A fitted model's guesses for real and hypothetical materials (not simulated directly)

Task: estimate the ML model of a learned potential result for amorphous Mg55As35Sr10 oxide.
Answer: mass per unit volume 3.62 g/cm3

Q: What does ML-HSE06 give for TlHfTaO6 [P212121]?
A: The static relative permittivity is 34.9.

Q: What does ML-HSE06 give for GaI$_2$F [Pnna, no. 52]?
A: The predicted VBM–CBM gap is 3.44 eV.

Task: estimate the ML-HSE06+SOC result for a Ge$_{1-x}$Sn$_x$ (x = 0.0625)/Si$_{0.40625}$Ge$_{0.5}$Sn$_{0.09375}$ heterostructure on a (110) Ge substrate (remark: this method failed a lab check).
Answer: valence-band offset (first layer minus the second layer) 0.32 eV